compound & theory & unrelaxed work of separation W_sep [J m-2] \\
\hline
Pb(111)/single-layer Bi2Te3 & ML-r²SCAN+rVV10 & 0.43 \\
monolayer MoTe2 on Pt(110) & ML-r²SCAN+rVV10 & 1.77 \\
Cu(111)/single-layer BiOCl & ML-r²SCAN+rVV10 & 0.41 \\
monolayer BiOCl on Mg(0001) & ML-r²SCAN+rVV10 & 0.33 \\
ZrSiS/single-layer SnO & ML-r²SCAN+rVV10 & 0.26 \\
Zn(0001)/single-layer MoTe2 & ML-r²SCAN+rVV10 & 0.47 \\
CoSi2(111)/single-layer MoSi2N4 & ML-r²SCAN+rVV10 & 0.34 \\
Pd(100)/single-layer GaSe & ML-r²SCAN+rVV10 & 1.25 \\
monolayer Bi2Se3 on IrO2(110) & ML-r²SCAN+rVV10 & 1.09 \\
Ti2CCl2/single-layer WSSe (Se side down) & ML-r²SCAN+rVV10 & 0.29 \\
Cu3Au(111)/single-layer InSe & ML-r²SCAN+rVV10 & 0.65 \\
TiC(100)/single-layer GeSe & ML-r²SCAN+rVV10 & 0.90 \\
CuZn(110)/single-layer ZrNCl & ML-r²SCAN+rVV10 & 0.28 \\
monolayer ZrS2 on VN(100) & ML-r²SCAN+rVV10 & 0.86 \\
Ru(0001)/single-layer Bi2Te3 & ML-r²SCAN+rVV10 & 1.90 \\
Ru(0001)/single-layer GeS & ML-r²SCAN+rVV10 & 2.50 \\
Ag(100)/single-layer h-BN & ML-r²SCAN+rVV10 & 0.39 \\
Td-WTe2/single-layer HfS2 & ML-r²SCAN+rVV10 & 0.25 \\
TiS2/single-layer MoSSe (Se side down) & ML-r²SCAN+rVV10 & 0.30 \\
monolayer GeS on RhTe2 & ML-r²SCAN+rVV10 & 0.35 \\
Ru(0001)/single-layer MoSSe (S side down) & ML-r²SCAN+rVV10 & 1.68 \\
In(001)/single-layer MoSSe (Se side down) & ML-r²SCAN+rVV10 & 0.41 \\
ZrN(100)/single-layer GeSe & ML-r²SCAN+rVV10 & 1.27 \\
Bi(0001)/single-layer MoS2 & ML-r²SCAN+rVV10 & 0.30 \\
TiN(100)/single-layer MoS2 & ML-r²SCAN+rVV10 & 0.78 \\
Os(0001)/single-layer TiS3 & ML-r²SCAN+rVV10 & 2.99 \\
Mg(0001)/single-layer MoSSe (S side down) & ML-r²SCAN+rVV10 & 0.70 \\
Fe(100)/single-layer MoSSe (Se side down) & ML-r²SCAN+rVV10 & 1.15 \\
Zn(0001)/single-layer WSSe (S side down) & ML-r²SCAN+rVV10 & 0.45 \\
monolayer MoTe2 on Ni(111) & ML-r²SCAN+rVV10 & 1.37 \\
TiSe2/single-layer MoTe2 & ML-r²SCAN+rVV10 & 0.30 \\
monolayer WSSe (S side down) on HfSiS & ML-r²SCAN+rVV10 & 0.29 \\